ML-r2SCAN meta-GGA predicts that hexagonal As2 B2 Ir1 Pd6 Pt1 [P63mc, hexagonal] has a bulk modulus of 187 GPa.